Machine-learning estimates, not calculations

| formula | case | theory | binding energy of the complex (energy cost of separating the pair) for V_Si^- + vanadium_i^0 → (V_Si–vanadium_i)^- [eV] |
|---|---|---|---|
| silicon | defect pair of vanadium at an interstitial site and a single vacancy | estimated DFT-HSE06 | 3.01 |